Learned estimates of DFT results for materials that may not exist

CuTeH14C15N9 in No. 9 by ML-r²SCAN+rVV10 shifted to the HSE06 gap → onset of direct absorption at 1 per μm 2.96 eV
Bi5C2Cl9 in P21/c by ML-r²SCAN+rVV10 shifted to the HSE06 gap → onset of direct absorption at 1 per μm 2.96 eV
strontium iron bismuth selenide Sr2FeBiSe5 in No. 62 by ML-r²SCAN+rVV10 shifted to the HSE06 gap → onset of direct absorption at 1 per μm 1.92 eV
Ba7Br2F12 in No. 174 by ML-r²SCAN+rVV10 shifted to the HSE06 gap → onset of direct absorption at 1 per μm 7.29 eV
cesium potassium yttrium oxide CsKY2O4 in No. 13 by ML-r²SCAN shifted to the HSE06 gap → onset of direct absorption at 1 per μm 5.15 eV
Ag6H5NS4 in P21/c by ML-r²SCAN+rVV10 shifted to the HSE06 gap → onset of direct absorption at 1 per μm 2.07 eV
Sr4AlTi2NbO12 in No. 7 by ML-r²SCAN+rVV10 shifted to the HSE06 gap → onset of direct absorption at 1 per μm 4.10 eV
barium tin phosphide BaSn2P2 in No. 194 by ML-r²SCAN+rVV10 shifted to the HSE06 gap → onset of direct absorption at 1 per μm 1.29 eV
CrSb2S4I in No. 12 by ML-r²SCAN+rVV10 shifted to the HSE06 gap → onset of direct absorption at 1 per μm 1.84 eV
NbFeGe2O6 in No. 15 by ML-r²SCAN+U shifted to the HSE06 gap → onset of direct absorption at 1 per μm 2.28 eV
K2Rb4Al2As3P in No. 72 by ML-r²SCAN+rVV10 shifted to the HSE06 gap → onset of direct absorption at 1 per μm 1.84 eV
K4RuO4 in C2/m by ML-r²SCAN shifted to the HSE06 gap → onset of direct absorption at 1 per μm 2.44 eV